Ca2MgMo3O12 (P-1), temperature: 300
functional: ML-DFT-r2SCAN
mean κ_lat at 300 K with no phonon–isotope scattering (r2SCAN phonon BTE): 1.36 W/mK

monoclinic C6H6NO6P (P2_1)
functional: ML-DFT-HSE06
ε∞: 2.65

trigonal Pr2Pd2Sn (P-3)
functional: ML-DFT-r2SCAN
room-temperature resistivity: 67 micro-ohm cm

samarium on c-BN(110)
functional: ML-DFT-r2SCAN
energy per unit interface area: 1.48 J/m^2

rhombohedral Li7TaO6 (R3), W_Ta center
functional: ML-DFT-HSE06
remark: further charges may be stable
(1-/0) charge transition level above the VBM: 4.68 eV

Ga5Si3N (P63/mmc), neutral Ga vacancy, Ga-rich
functional: ML-DFT-r2SCAN
defect formation energy: 0.39 eV

Mg2C (Fm-3m), interstitial Li
functional: ML-r2SCAN with HSE06 band edges
remark: further charges may be stable
(0/1+) charge transition level above the VBM: 1.37 eV

triclinic KCaAuBr2Cl2 (P-1)
functional: ML-r2SCAN+rVV10
hole effective mass mh*: 2.84 m0

P-Cu2MoS4, vanadium-on-copper substitution, optimal growth conditions for forming the defect
functional: ML-r2SCAN+rVV10 with HSE06 band edges
remark: further charges may be stable
ΔHf (EF = E_VBM + Eg/2): 2.46 eV

MgBiSbTeS3 (Cmmm), As on Sb's site, in the growth that favours it most
functional: ML-r2SCAN with HSE06 band edges
remark: further charges may be stable
ΔHf (EF = E_VBM + Eg/2): 0.21 eV

cubic indium phosphide (111)A covered by orthorhombic lead(II) oxide (100), coincidence cell 2
functional: ML-r2SCAN+rVV10 with HSE06 band edges
valence-band offset (PbO minus InP): -1.34 eV

lanthanum aluminate–calcium metagermanate heterointerface, pseudomorphic on Na0.5Ag0.5SbO3(001)
functional: an ML model of a dielectric-dependent hybrid + spin-orbit coupling
remark: this method failed a lab check
conduction-band offset (CaGeO3 minus LaAlO3): -1.71 eV